ML estimates for known or invented materials (not first-principles results).

Calculations on Rh(001) bonded to ZnTiO$_3$(10−14) (ilmenite structure) with ML-r2SCAN+rVV10 (remark: this method failed a lab check) yield a work of separation of 1.6 J/m^2. Calculations on Pb(001) bonded to RhSi(001) (FeSi structure) with ML-r2SCAN+rVV10 (remark: this method failed a lab check) yield a work of separation of 1.3 J/m^2.